| compound | space group | functional | density of states at the Fermi energy [per eV per atom] |
|---|---|---|---|
| Mg19Cu3Si2Ir2 | Cm, No. 8 | ML-r2SCAN | 0.327 |
| NdCdO2 | P4/mmm, No. 123 | ML-r2SCAN+U | 0.108 |
| BiSbNbO6 | P4_2nm, No. 102 | ML-r2SCAN | 0.195 |
| MgZrCo4 | F-43m, No. 216 | ML-r2SCAN | 1.12 |
| K3Pb4Br12 | Im-3, No. 204 | ML-r2SCAN | 0.264 |
| Ca5PZn4 | P4/mmm, No. 123 | ML-r2SCAN | 0.522 |
| InPd2Ti | P4/mmm, No. 123 | ML-r2SCAN | 0.584 |
| Zr4Ti3Nb12AgPt4 | F-43m, No. 216 | ML-r2SCAN | 0.79 |
| ordered Hf0.25Zr0.75P | Pnnm, No. 58 | ML-r2SCAN | 0.351 |
| Ti2SnSbPt12 | Pmmm | ML-r2SCAN | 0.433 |
| Ta2RhTe6 | C2/m, No. 12 | ML-r2SCAN+rVV10 | 0.444 |
| LaV12Ni3Sn14 | R-3m, No. 166 | ML-r2SCAN | 0.406 |
| Ni10Pt3Rh6Au5 | P1, No. 1 | ML-r2SCAN | 0.87 |
| Ni6ZnBi | Pmm2, No. 25 | ML-r2SCAN | 0.77 |
| Sn3Al12In | P4/mmm, No. 123 | ML-r2SCAN | 0.403 |
| Pr2Co14Al3 | R-3m | ML-r2SCAN | 0.82 |